Rough figures, taken from calculations and perturbed at random

Task: estimate the approximate HSE06 result for the 1NN complex of the Be-on-Ga substitution with a single Be atom replacing Ga in wurtzite GaN (remark: the host may rearrange around Be_Ga–Be_Ga(+1)).
Answer: +1/-1 charge-state transition energy above the VBM 0.72 eV

Task: estimate the approximate HSE06 result for La on the Hf sublattice next to Zr substituting for Hf in polar orthorhombic HfO2 (remark: the host may rearrange around La_Hf–Zr_Hf(+1)).
Answer: +1/0 level relative to the VBM 0.7 eV

Task: estimate the approximate HSE06 result for the V_As defect as a nearest neighbour of an empty Al lattice site in zinc-blende AlAs.
Answer: 0/-2 charge-state transition energy above the VBM 0.8 eV

Q: What does approximate HSE06 give for Ti substituting for W in 2H-WSe2 [P63/mmc]?
A: The thermodynamic -1/-2 level above the valence band is 0.55 eV.

Task: estimate the approximate HSE06 result for a nearest-neighbor pair of a Cu interstitial and La on the Al site in α-Al2O3 (remark: La_Al–Cu_i(+4) may not be converged).
Answer: thermodynamic +4/+3 level above the valence band 0 eV

Task: estimate the approximate HSE06 result for the 1NN complex of La substituting for Zr with a single Ta atom replacing Hf in Hf0.5Zr0.5O2 in hafnia's polar orthorhombic form, with Hf and Zr in alternate (001) planes (remark: some electrons of La_Zr–Ta_Hf(-4) may be the host's own).
Answer: energy of the -1/-4 transition above the valence band top 5.2 eV

Q: What does approximate HSE06 give for the B_Al-Zr_Al pair in wurtzite AlN?
A: The transition level above valence band (0/-1) is 5.36 eV.

Task: estimate the approximate HSE06 result for a single Ge atom replacing Zr with one Ge atom in place of a host Zr atom as its nearest neighbour in monoclinic ZrO2 [P21/c].
Answer: transition level above valence band (-2/-4) 4.42 eV